Surrogate-model predictions

monoclinic hafnium oxide (P2₁/c), Ti_Hf-Ta_Hf complex / ML-hybrid DFT (HSE06) (remark: shallow levels aren't counted) / (+1/+2) CTL above the VBM: 0.11 eV